Crystal & Method & Remark & Electron barrier [eV] \\
\hline
P4/nmm CaHI(001) with a Pm-3m RuAl(100) overlayer & ML-r2SCAN+rVV10 with HSE06 band edges & this method failed a lab check & 0.98 \\
Pnma ThS2(001) with a Fm-3m Al(111) overlayer & ML-r2SCAN+rVV10 with HSE06 band edges & this method failed a lab check & 0.15 \\
Cmc21 Ca3Ti2O7(100) with a Pm-3n Nb3Au(110) overlayer & ML-r2SCAN+rVV10 with HSE06 band edges & this method failed a lab check & 0.19 \\
Cmc21 ZrGeTe4(010) with a P6/mmm AlB2(10-12) overlayer & ML-r2SCAN+rVV10 with HSE06 band edges & this method failed a lab check & 0.42 \\
Fm-3m Co(111) on P63/mmc LaSeF(0001) & ML-r2SCAN+rVV10 with HSE06 band edges & this method failed a lab check & 0.29 \\
Fm-3m RbF(100) with a P-6m2 MoP(10-10) overlayer & ML-r2SCAN+rVV10 with HSE06 band edges & this method failed a lab check & 5.13 \\
I41/a BaMoO4(112) with a R-3m PdCoO2(01-12) overlayer, lattice match 2 & ML-r2SCAN+rVV10 with HSE06 band edges & this method failed a lab check & 1.73 \\
Pa-3 SrN2O6(100) with a Pm-3m HoRh(100) overlayer & ML-r2SCAN+rVV10 with HSE06 band edges & this method failed a lab check; 4f levels left out & 0.68 \\
Pnma Sb2Se3(100) with a Pm-3m TbHg(100) overlayer & ML-r2SCAN+rVV10 with HSE06 band edges & this method failed a lab check; 4f levels left out & 0.43 \\
P4/nmm ZrSiS(001) on F-43m BeS(110) & ML-r2SCAN+rVV10 with HSE06 band edges & this method failed a lab check & 1.75 \\
Ia-3 La2O3(110) with a Pnma Ni2Si(101) overlayer & ML-r2SCAN+rVV10 with HSE06 band edges & this method failed a lab check & 1.81 \\
P4/mmm TaRu(101) on I4/mmm PbF4(001) & ML-r2SCAN+rVV10 with HSE06 band edges & this method failed a lab check & -0.04 \\
Pm-3m SrTl(110) on P-3m1 BaMg2Sb2(10-11) & ML-r2SCAN+rVV10 with HSE06 band edges & this method failed a lab check & 0.33 \\
Fm-3m MgO(100) with a Pm-3m Ni3Ge(110) overlayer & ML-r2SCAN+rVV10 with HSE06 band edges & this method failed a lab check & 3.14 \\
Pnma Sb2Se3(100) with a Fm-3m HoS(100) overlayer & ML-r2SCAN+rVV10 with HSE06 band edges & this method failed a lab check; 4f levels left out & 0.14 \\
P21/m TiS3(001) with a Fm-3m Au(111) overlayer & ML-r2SCAN+rVV10 with HSE06 band edges & this method failed a lab check & 0.23 \\
R-3c TeO3(10-11) with an Im-3m Na(100) overlayer & ML-r2SCAN+rVV10 with HSE06 band edges & this method failed a lab check & -0.35 \\
Fm-3m TbAs(100) on Ibam SiS2(010) & ML-r2SCAN+rVV10 with HSE06 band edges & this method failed a lab check; 4f levels left out & 0.66 \\
R-3m Ba3V2O8(0001) with a P42/mnm MoO2(101) overlayer, lattice match 3 & ML-r2SCAN+rVV10 with HSE06 band edges & this method failed a lab check & 0.78 \\
Fm-3m NiSi2(110) on P21/c La2Si2O7(011), fit 3 & ML-r2SCAN+rVV10 with HSE06 band edges & this method failed a lab check & 4.62 \\
R-3m RbSmS2(10-14) with a Fm-3m Pt(111) overlayer, lattice match 3 & ML-r2SCAN+rVV10 with HSE06 band edges & this method failed a lab check; 4f levels left out & 1.21 \\
P-3m1 MgO2H2(0001) with a Fm-3m Au(100) overlayer & ML-r2SCAN+rVV10 with HSE06 band edges & this method failed a lab check & 5.18 \\
I-42m Cu2CdSnTe4(001) with a P63/mmc Dy(10-10) overlayer & ML-r2SCAN+rVV10 with HSE06 band edges & this method failed a lab check; 4f levels left out & 0.29 \\
Pnma CaZrO3(100) with a Fm-3m Co2MnSi(111) overlayer & ML-r2SCAN+rVV10 with HSE06 band edges & this method failed a lab check & 1.51 \\
P42/mnm MgF2(100) with a P-6m2 MoP(10-11) overlayer, lattice match 2 & ML-r2SCAN+rVV10 with HSE06 band edges & this method failed a lab check & 2.71 \\
I41/amd HfSiO4(101) with an I41md TaAs(001) overlayer & ML-r2SCAN+rVV10 with HSE06 band edges & this method failed a lab check & 2.57 \\
C2/c LuNbO4(010) with a Cmce Ga(111) overlayer & ML-r2SCAN+rVV10 with HSE06 band edges & this method failed a lab check & 0.54 \\
Pnma SrZnO2(001) with a Pm-3m NdZn(100) overlayer & ML-r2SCAN+rVV10 with HSE06 band edges & this method failed a lab check; 4f levels left out & 0.35 \\
I4/mmm BaO2(001) with a Fm-3m Pt(100) overlayer & ML-r2SCAN+rVV10 with HSE06 band edges & this method failed a lab check & 2.58 \\
F-43m ZnSe(111)A with an I4/mcm CoSn2(110) overlayer & ML-r2SCAN+rVV10 with HSE06 band edges & this method failed a lab check & 1.11 \\
Pnma BaSi2O5(100) with a Pm-3m Ti3AlN(100) overlayer & ML-r2SCAN+rVV10 with HSE06 band edges & this method failed a lab check & 1.15 \\
P6/mmm AlB2(10-12) on P212121 BeO2H2(001) & ML-r2SCAN+rVV10 with HSE06 band edges & this method failed a lab check & 2.11 \\